All values below are estimates from a machine-learned model of what the named method would give, not calculations or measurements. Some random noise has been added.

The ML-HSE06 prediction for the complex binding energy (sum of the two neutral formation energies minus that of the neutral pair) of silicon containing a single Cu interstitial and Te at a site normally held by Si as nearest neighbours is 0.0 eV.
Within the ML-HSE06 approximation, the pairing energy (isolated neutral defects minus neutral pair, positive if bound) for a pair of adjacent defects in silicon comprising a substitutional Hf atom and O substituting for Si takes the value 2.55 eV.
As for C occupying one Ge site directly beside one Nb atom in place of a host Ge atom in Ge, the defect binding energy (pair and separate parts all uncharged, positive means bound) with ML-HSE06 comes out at 1.3 eV.
The ML-HSE06 prediction for the complex binding energy (sum of the two neutral formation energies minus that of the neutral pair) of an interstitial Nb atom as a nearest neighbour of one Al atom in an interstitial position in SiGe is 1.1 eV.
Modelling an extra O atom between lattice sites added to the vacancy-centred Be2V cluster in germanium (remark: all defects neutral) with ML-HSE06, one finds that the interstitial-to-cluster binding energy is 2.86 eV.
The predicted neutral-pair binding energy for Ta at an interstitial site next to a single B atom replacing Ge in SiGe, ordered as zinc blende (the real alloy is random), using ML-HSE06, is 1.42 eV.
